Estimated by a model fitted to DFT

Crystal  Space group  System  Functional  Result
β-Ga2O3  C2/m  complex formed by a F-on-O substitution and an interstitial Li atom (F(O)–Li(i))  ML-estimated DFT-HSE06  Eb (Fermi level at the conduction band minimum, > 0 is attractive) -0.39 eV
wurtzite AlN  -  complex formed by a Sn-on-Al substitution and a N-site vacancy (Sn(Al)–V(N))  ML-estimated DFT-HSE06  Eb ((Sn(Al)–V(N))^- from Sn(Al)^- + V(N)^0, > 0 is attractive) 2.95 eV
HfSiO4  I41/amd  Mg on Si's site next to Mg on Si's site  estimated DFT-HSE06  Eb (neutral defects, > 0 is attractive) 1.93 eV
bixbyite In2O3  Ia-3  complex formed by a S-on-O substitution and a Si-on-In substitution (S(O)–Si(In))  estimated DFT-HSE06  Eb ((S(O)–Si(In))^+ from S(O)^0 + Si(In)^+, > 0 is attractive) 0.58 eV
CuAu-I ordered InGaAs2  P-4m2  complex formed by a Ti-on-Ga substitution and an As self-interstitial (Ti(Ga)–As(i)), compositionally ordered alloy  ML-predicted DFT-HSE06  Eb (neutral defects, > 0 is attractive) 0.39 eV
Si2N2O  Cmc21  Se on O's site next to Se on O's site  estimated DFT-HSE06  Eb (Fermi level at the conduction band minimum, > 0 is attractive) -0.08 eV
alpha-Al2O3  -  complex formed by a Re-on-Al substitution and an O self-interstitial (Re(Al)–O(i))  ML-predicted DFT-HSE06  Eb ((Re(Al)–O(i))^4- from Re(Al)^2- + O(i)^2-, > 0 is attractive) -0.2 eV
zinc-blende SiGe  F-43m  P on Si's site next to Se on Ge's site, an ordered alloy  ML-DFT-HSE06  Eb (neutral defects, > 0 is attractive) 0.95 eV